Surrogate-model predictions for known or invented materials (not calculations)

Crystal & Space group & Functional & Result \\
\hline
Mn6In5Bi4PdS12 & Fmmm & ML-r2SCAN+rVV10 & unscreened free-carrier plasma energy ħω_p 2.07 eV \\
Ti3TaH & Pm-3m & ML-r²SCAN & Fermi-level density of states 0.96 per eV per atom \\
Pt3ZnS & Pm-3m & ML-r²SCAN & interband contribution to ε_2 at 2 eV 26.3 \\
BaAs2O6 & Pbam & ML-r²SCAN & second-order elastic constant C44 55.1 GPa \\
NdYSO6 & P-31c & ML-r²SCAN & second-order elastic constant C11 254 GPa \\
Ti4ScP4N & P2_1/m & ML-r²SCAN & Young's modulus (Y) 224 GPa \\
Zn2Al3Sb3Te2 & Imm2 & ML-DD-r2SCANH with spin-orbit coupling & lowest direct band-to-band transition energy minus band gap in DD-r2SCANH 0.099 eV \\
SrV4O10 & P-1 & ML-r2SCAN+U and HSE06 & reflectance R (hν < E_g) 0.127 \\
CsPaPuO6 & Imma & ML-r²SCAN & energy distance to the next-lowest conduction band with the same spin orientation 0.04 eV \\
NbRu(101) on top of hexagonal K(0001) & - & ML-r2SCAN+rVV10 & contact potential difference Φ(NbRu) − Φ(K) 2.18 eV \\
Mn8C4O3 & C2/m & ML-r²SCAN & interband contribution to ε_2 at 1 eV 24.9 \\
Y2Mg18In3Cu15Ir2 & P-31m & ML-r²SCAN & interband contribution to ε_2 at 0.75 eV 79 \\
La3V(BO3)3 & R-3 & ML-r2SCAN+U & spacing between the uppermost valence band and the next one of like spin 0.009 eV \\
Ni2SSn & P4/mmm & ML-r²SCAN & speed of sound (transverse waves) 2.25 km/s \\
TlZnZrF7 & Cmcm & ML-r²SCAN & bulk modulus (K) 64 GPa \\
SiC(111)B [F-43m] deposited on MgSe(100) & - & ML-r2SCAN+rVV10 with HSE06 band edges & conduction band step from MgSe to SiC 0.05 eV \\